{"formula": "Cu4Zr7Se16", "sg": "P21212", "xc": "ML-r2SCAN meta-GGA", "predicted band gap [eV]": 0.42}
{"formula": "Rh3Ni/a-ZrO2", "xc": "ML-r2SCAN meta-GGA", "remark": "a learned potential made the glass; this method failed a lab check", "effective work function [eV]": 4.71}
{"formula": "CuMnO3", "sg": "Pna21", "xc": "ML-r2SCAN+U", "remark": "without LO-TO splitting", "top optical phonon [cm-1]": 699}
{"formula": "Mg2SiS4", "sg": "Pnma, orthorhombic", "case": "Si-on-S antisite defect (Si(S))", "xc": "ML-DD-RSH-CAM", "remark": "further charges may be stable", "transition level above valence band (0/-1) [eV]": 3.09}
{"formula": "Ti4Cr2FeMo", "sg": "C2/m", "xc": "ML-r2SCAN meta-GGA", "plasma frequency [eV]": 3.19}
{"formula": "BaZrO3", "sg": "R-3c, rhombohedral", "case": "substitutional Nb on the Zr site (Nb(Zr))", "xc": "ML-HSE06 hybrid DFT", "remark": "further charges may be stable", "transition level above valence band (+1/0) [eV]": 3.83}
{"formula": "Ni(PaO3)2", "sg": "P-1", "case": "(01-1) surface", "xc": "ML-DFT (PBEsol)", "ionization energy [eV]": 6.21}
{"formula": "LaTmAlFe2Ge3", "sg": "I4/mmm, tetragonal", "xc": "ML-r2SCAN meta-GGA", "remark": "4f levels left out", "predicted band gap [eV]": 0.00}
{"formula": "MnSe2", "sg": "Pnnm, orthorhombic", "case": "(120) face", "xc": "ML-r2SCAN meta-GGA", "adsorption energy of N by r2SCAN [eV]": 1.80}
{"formula": "Sr3Au2Cu4", "sg": "C2/m, monoclinic", "xc": "ML-r2SCAN meta-GGA", "plasma frequency [eV]": 4.61}
{"formula": "ZrIrSe", "sg": "F-43m, cubic", "case": "(100) face", "xc": "ML-r2SCAN meta-GGA", "surface energy [J/m2]": 0.52}
{"formula": "Ni2HfY", "sg": "Fm-3m, cubic", "case": "(110) face", "xc": "an ML model of the study of adsorption in HSE06+D4 (starting from r2SCAN's structures)", "adsorption energy of OH by HSE06+D4 [eV]": -2.22}
{"formula": "Li2PdBr4", "sg": "P4/mmm, tetragonal", "xc": "ML-r2SCAN+rVV10", "mean electron mass [m_e]": 0.67}
{"formula": "a-In-Sn-Ge-O (cation ratio In:Sn:Ge = 40:36:24)", "xc": "ML-r2SCAN meta-GGA", "remark": "a learned potential made the glass", "static dielectric constant": 13.9}
{"formula": "CaSr3SiN4", "sg": "Cmc2_1, orthorhombic", "case": "(010) face, from the bulk band edges", "xc": "ML-HSE06 hybrid DFT", "ionization energy [eV]": 2.23}
{"formula": "Mg8Mn2In2GaPt4", "sg": "C2/c, monoclinic", "xc": "ML-r2SCAN meta-GGA", "energy of formation [eV/atom]": -0.55}